Machine-learning estimates, not calculations

[ML-r²SCAN+rVV10] hexagonal CuAlO2(10-10) on a TlInTe2(110) substrate: interface separation energy = 0.49 J m-2
[ML-r²SCAN+rVV10] Zr(0001) on a TmIn3(111) substrate: interface separation energy = 2.86 J m-2